Approximate values from a learned model for materials that may not exist (not calculations):

Crystal; Symmetry; System; Method; Remark; Result
Ba6Ca6Si3As4S28; Pnma; -; ML-HSE06; -; predicted energy gap 2.9 eV
HfO2/largely disordered W3Pb interface; -; -; ML-r2SCAN; "a learned potential made the glass; this method failed a lab check"; effective workfunction Φ_eff 4.1 eV
Zr2CrIr2AuAl2; No. 115; -; ML-r2SCAN; -; K_0 175 GPa
PdH on InAlP2(001); -; -; ML-r2SCAN; -; interfacial energy per unit area (γ_int) -0.2 J m⁻²
TiO2-terminated cubic perovskite-type BaTiO3(001) covered by Ga(010); -; -; ML-r2SCAN+rVV10 with HSE06 band edges; -; n-SBH 0.0 eV
NiRuP2; Pmc21; (110) surface; an ML model of the study of adsorption in HSE06 (starting from r2SCAN's structures); -; ΔE_ads(CO) at the HSE06 level -1.2 eV
MnPO4 (manganic phosphate); No. 62; neutral vacancy on the Mn sublattice (V(Mn)), Mn-rich growth conditions; ML-r2SCAN+U; -; energy of formation 9.1 eV
La2ZnGa7Rh18; No. 162; (10-11) surface plane; ML-r2SCAN; -; γ_surf 1.8 J m⁻²
β-Al0.5In0.25Ga1.25O3/β-AlGaO3 on β-Al0.5Ga1.5O3(−201); -; -; an ML model of a dielectric-dependent hybrid + SOC; this method failed a lab check; conduction band offset ΔE_c (positive if lower in β-Al0.5In0.25Ga1.25O3) 0.6 eV
Ir5O4; No. 139; (100) surface plane; ML-r2SCAN; -; γ_surf 1.2 J m⁻²
amorphous Ta0.56Si0.44O1.893N0.258; -; -; ML-r2SCAN; a learned potential made the glass; formation energy per atom (ΔE_f) -2.7 eV per atom
P4/mbm Hf3Si2(100) on I-42d CdSnAs2(110); -; -; ML-r2SCAN+rVV10 with HSE06 band edges; this method failed a lab check; n-SBH -0.2 eV
trigonal Ta2C(10-10)/tetragonal BiOCl(001); -; -; ML-r2SCAN+rVV10; this method failed a lab check; separation work 1.2 J m⁻²
MnPtCu; Pmmm; (001) surface; ML-r2SCAN; -; γ_surf 1.9 J m⁻²
BaAl2(P2O7)2; No. 2; Ti substitutional on Al (Ti(Al)), under the most favorable growth conditions for the defect; ML-r2SCAN with HSE06 band edges; further charges may be stable; formation energy for E_F in the middle of the band gap 0.7 eV
Sr2FeHfO6; No. 123; -; ML-r2SCAN+U; -; ħω_p 2.2 eV
K17Ga5O16; I-43m; -; ML-r2SCAN+U; -; hole mass 28 m₀
Th2Y2UO10; R-3m; (01-15) surface; ML-r2SCAN; -; γ_surf 0.9 J m⁻²
amorphous Ta81Hf19 oxide; -; -; ML-r2SCAN+rVV10; a learned potential made the glass; formation energy per atom (E_form) -3.1 eV per atom
CdGa2Se3; No. 12; vacancy on the Cd sublattice (V(Cd)), under the most favorable growth conditions for the defect; ML-r2SCAN+rVV10 with HSE06 band edges; further charges may be stable; formation energy for E_F in the middle of the band gap 0.9 eV
MgSnAs2; No. 122; vacancy on the As sublattice (V(As)); ML-DD-RSH-CAM; further charges may be stable; ε(0/1+) − E_v 0.7 eV
CuHg2InSe4; No. 82; -; ML-r2SCAN; -; ε_inf 14
In0.0625Al0.8125Ga0.125N/AlN interface (substrate: GaN(0001)); -; -; ML-HSE06 + SOC; this method failed a lab check; valence band offset ΔE_v (positive if lower in AlN) 0.0 eV
face-centered cubic Pt(100) deposited on Ba2Si(001) [Pnma], fit 2; -; -; ML-r2SCAN+rVV10 with HSE06 band edges; this method failed a lab check; n-SBH 0.3 eV
amorphous (HfO2)0.575(ZrO2)0.228(La2O3)0.102(Ta2O5)0.096; -; -; ML-r2SCAN; a learned potential made the glass; ε(0) 21
cubic Nb3Pt(100) deposited on B3 AlSb(100), fit 2; -; -; ML-r2SCAN+rVV10 with HSE06 band edges; this method failed a lab check; n-SBH 1.0 eV
PbMgI4; No. 88; -; ML-HSE06; -; predicted energy gap 3.5 eV
Ca4V6O19; No. 2; B substitutional on O (B(O)); ML-DD-RSH-CAM; further charges may be stable; ε(0/1+) − E_v 3.7 eV
SrMoO4 (strontium molybdate); No. 88; C substitutional on O (C(O)); ML-DD-RSH-CAM; further charges may be stable; ε(0/1+) − E_v 4.5 eV
Ccce AuSn4(001) on Fm-3m Rb2Se(111); -; -; ML-r2SCAN+rVV10; this method failed a lab check; separation work 0.4 J m⁻²
Li4IrO4; No. 12; -; ML-r2SCAN; -; formation enthalpy -1.7 eV per atom
amorphous (B2O3)0.492(Al2O3)0.203(SiO2)0.305; -; -; ML-r2SCAN+rVV10; a learned potential made the glass; formation energy per atom (E_form) -2.7 eV per atom